All results below come from a machine-learned surrogate that estimates what the named method would give; none is a calculation or measurement. Some random noise has been added.

For reference, the surrogate r²SCAN segregation energy (best interface site versus semiconductor bulk, negative values favour pile-up) for one F atom in an interstitial position at the Lu0.8Ti0.2O1.6/Si(100) interface (remark: an idealized interface; a learned potential made the glass) is -2.42 eV.
Q: What is the surrogate r²SCAN segregation energy (minimum dopant energy over interface sites minus its energy within the semiconductor) for the H interstitial at the interface that SiGe(100) forms with Pt2Si (remark: an idealized interface)? A: -0.6 eV.
The surrogate r²SCAN prediction for the segregation energy of an interface between Hf0.7Al0.3O1.59N0.18 and SiGe(100) containing In on a host lattice site (remark: an idealized interface; a learned potential made the glass) is about -0.1 eV.
Applied to the YAu/Si(110) interface with C on a host lattice site (remark: an idealized interface), surrogate r²SCAN gives the best-site segregation energy (interface minus semiconductor interior) as -0.96 eV.
[surrogate r²SCAN] The interfacial dopant segregation energy for Be at a site normally held by Si at the interface of Zr0.9Al0.1O1.95 on Si(100) (remark: an idealized interface; a learned potential made the glass) is -0.91 eV.
We report the surrogate r²SCAN dopant segregation energy (positive if the dopant prefers the semiconductor interior to every interface site) for Al on a host lattice site at the boundary between Si(100) and a film of Ta2Si (remark: an idealized interface) as about -1.0 eV.
Checked the surrogate r²SCAN interface segregation energy (lowest-energy interface site minus semiconductor bulk site) for the ErSb/Si(110) interface with a single Bi atom replacing Si (remark: an idealized interface) and got -1.7 eV.
Our surrogate r²SCAN estimate of the segregation energy for an interface between LaGe and Si(111) containing an interstitial Na atom (remark: an idealized interface) is about -0.8 eV.
Next is the Al_Ge substitutional defect in the interfacial region of PdSi/Ge(111) (remark: an idealized interface), where surrogate r²SCAN puts the bulk-to-interface segregation energy at -1.5 eV.
The entry for substitutional N on the Ge site at the plane of contact between EuSi2 and Ge(110) (remark: an idealized interface) records the surrogate r²SCAN dopant segregation energy as about -4.7 eV.
Note that the surrogate r²SCAN segregation energy (final minus initial energy as the dopant leaves the semiconductor interior for the best interface site) for the Ni3Ge/Si(111) interface with B substituting for Si (remark: an idealized interface) is -0.1 eV.
Based on surrogate r²SCAN, the solute segregation energy (energy with the dopant at its preferred interface site less that with it in the semiconductor) for S at an interstitial site at an interface site in the Sc2Sb/SiGe(100) stack (remark: an idealized interface) is estimated at about -4.6 eV.
Using surrogate r²SCAN, we find that the segregation energy (minimum dopant energy over interface sites minus its energy within the semiconductor) for Ge at a site normally held by Si at the interface of Si(111) with an overlayer of Li (remark: an idealized interface) is -0.2 eV.
The best-site segregation energy obtained with surrogate r²SCAN for a substitutional Be atom where VGe2 meets Si(111) (remark: an idealized interface) is -2.2 eV.
